ML estimates for real and hypothetical materials (not calculations).

Calculations on Ce2Y2CCl5O3 [No. 2] (at 300 K) with ML-r2SCAN meta-GGA yield an isotopically pure lattice thermal conductivity of 1.43 W m-1 K-1. With ML-r2SCAN meta-GGA, we obtain for BaPtTeO6 [P312] a mean κ_lat at 300 K with no phonon–isotope scattering (r2SCAN phonon BTE) of 8.5 W m-1 K-1. Calculations on Mg3BeGe4Sb8 [I-42d] (at 300 K) with ML-r²SCAN+rVV10 yield an isotopically pure lattice thermal conductivity of 9.9 W m-1 K-1. With ML-r2SCAN meta-GGA, we obtain for Tl2Sr2Sn2Mg3Ge4Se16 [I-42d] (temperature: 300) a mean κ_lat at 300 K with no phonon–isotope scattering (r2SCAN phonon BTE) of 0.305 W m-1 K-1. With ML-r²SCAN+rVV10, we obtain for Be4CdGa2Te6 [No. 119] (temperature: 300) a mean κ_lat at 300 K with no phonon–isotope scattering (r2SCAN phonon BTE) of 11.0 W m-1 K-1. Calculations on ScO(OH) [R-3m] (at 300 K) with ML-r2SCAN meta-GGA yield an isotopically pure lattice thermal conductivity of 18.1 W m-1 K-1. With ML-r²SCAN+rVV10, we obtain for YPSe4 [C2/m] (at 300 K) an isotopically pure lattice thermal conductivity of 1.27 W m-1 K-1. Calculations on KZnAlAs2 [No. 10] (temperature: 300) with ML-r2SCAN meta-GGA yield a mean κ_lat at 300 K with no phonon–isotope scattering (r2SCAN phonon BTE) of 3.21 W m-1 K-1.